Surrogate-model predictions

compound & functional & remark & W_sep [J m⁻²] \\
\hline
orthorhombic Cu3Sn(100) with a rhombohedral PtCoO2(0001) overlayer & surrogate r2SCAN+rVV10 & - & 4.8 \\
tetragonal Ti5Se4(110) with an orthorhombic ZrPtGe(100) overlayer & surrogate r2SCAN+rVV10 & - & 2.01 \\
tetragonal Pb2ZrTiO6(110) [perovskite (100)] with a tetragonal CuAl2(110) overlayer & surrogate r2SCAN+rVV10 & this method failed a lab check: work of separation & 1.55 \\
orthorhombic Zr2Se(100) with a cubic Nb(100) overlayer & surrogate r2SCAN+rVV10 & - & 2.66 \\
SrMoO4(001)/V(110) interface & surrogate r2SCAN+rVV10 & this method failed a lab check: a work of adhesion's change between two substrates & 2.7 \\
cubic HoTl(110) with a hexagonal Ti3AlC2(0001) overlayer & surrogate r2SCAN+rVV10 & - & 3.1 \\
trigonal CaMg2Sb2(0001) with a cubic FeCo(110) overlayer & surrogate r2SCAN+rVV10 & this method failed a lab check: work of separation & 1.78 \\
Pm-3m HoHg(111) on P6/mmm NbB2(10-11) & surrogate r2SCAN+rVV10 & - & 2.62 \\
rhombohedral CaSnF6(11-20) with a hexagonal LiNbO2(0001) overlayer & surrogate r2SCAN+rVV10 & - & 0.96 \\
hexagonal NbSi2(0001) with a tetragonal TiAl(101) overlayer & surrogate r2SCAN+rVV10 & - & 4.15 \\
tetragonal In(101) with a tetragonal TiAlN2(001) [rock salt (100)] overlayer & surrogate r2SCAN+rVV10 & - & 1.52 \\
cubic HoN(100) with a tetragonal IrO2(100) overlayer & surrogate r2SCAN+rVV10 & this method failed a lab check: work of separation & 2.37 \\
tetragonal BiOF(001) with a hexagonal Hf5Si3(10-10) overlayer & surrogate r2SCAN+rVV10 & this method failed a lab check: work of separation & 2.26 \\
P6/mmm TiB2(0001) on 6H SiC(0001)A & surrogate r2SCAN+rVV10 & this method failed a lab check: work of separation & 5.45 \\
cubic Ir(100) with an orthorhombic SrNbO3(101) overlayer & surrogate r2SCAN+rVV10 & - & 3.22 \\
Fm-3m TbTe(100) on Fm-3m SnTe(110) & surrogate r2SCAN+rVV10 & this method failed a lab check: work of separation & 0.79 \\